Surrogate-model predictions.

crystal, space group, functional, speed of longitudinal sound waves [km s⁻¹]
lanthanum trifluoride (LaF3), "R-3c, rhombohedral", ML-DFT-r2SCAN, 4.73
NbTeSe2, P2/m, ML-r2SCAN+rVV10, 3.08